MnCa$_2$S$_3$ in Pc
functional: ML-r2SCAN+rVV10
remark: without LO-TO splitting
highest optical phonon frequency at Γ: 326 1/cm

NbNB2 in Pnma
functional: ML-r2SCAN meta-GGA
incompressibility: 302 GPa

C5H5CoN5O3 in P-1
functional: ML-r2SCAN+rVV10
incompressibility: 26.1 GPa

Ga$_{12}$Sb$_{54}$S$_{34}$ glass (at.%)
functional: ML-r2SCAN+D3
remark: a learned potential made the glass
predicted gap without tail states: 1.19 eV